Task: estimate the ML-r²SCAN result for V2PdS4 (C2/c, monoclinic).
Answer: transverse speed of sound 2.8 km s⁻¹

Q: What does ML-r2SCAN+rVV10 give for AuMnTa6 (Pm-3, cubic)?
A: The mass density is 16 g cm⁻³.